Machine-learning estimates, not calculations

Within ML-HSE, a Ti_Mo-W_Mo pair in molybdenite (MoS2) [P63/mmc, #194] is found to have a binding energy (positive if they attract) (Fermi level at mid-gap) of -0.15 eV.

Within ML-predicted HSE, an Al_Hf-Lu_Hf pair in ordered Hf0.5Zr0.5O2 [Pc, #7] (an ordered alloy) is found to have a binding energy (positive if they attract) (Al_Hf(+1) + Lu_Hf(0) → Al_Hf–Lu_Hf(+1)) of 1.28 eV.

Within ML-estimated HSE, a Fe_Al-K_Al pair in AlN is found to have a binding energy (positive if they attract) (Fe_Al(0) + K_Al(-2) → Fe_Al–K_Al(-2)) of 0.35 eV.

Within surrogate HSE, a Se_O-F_i pair in monoclinic ZrO2 is found to have a binding energy (positive if they attract) (Fermi level at mid-gap) of 0.45 eV.

A Hf_Si-Zn_Si pair in β-Si3N4 was studied in ML-HSE, where its binding energy (positive if they attract) (Hf_Si(0) + Zn_Si(-1) → Hf_Si–Zn_Si(-1)) equals 0.24 eV.

A Zr_Sn-V_O pair in alpha-SnO [P4/nmm, #129] was studied in surrogate HSE, where its binding energy (positive if they attract) (Zr_Sn(0) + v_O(+2) → Zr_Sn–v_O(+2)) equals -0.03 eV.

A C_P-Cl_P pair in InP was studied in ML-HSE, where its binding energy (positive if they attract) (between neutral defects) equals 1.55 eV.

Within estimated HSE, a Sb_Al-Cu_i pair in alpha-Al2O3 is found to have a binding energy (positive if they attract) (between neutral defects) of 2.02 eV.